Estimates from a network trained on simulations for real and hypothetical materials:

Zn2NiSO6 (C2/c); ML-r²SCAN+U; hydrostatic bulk modulus 162 GPa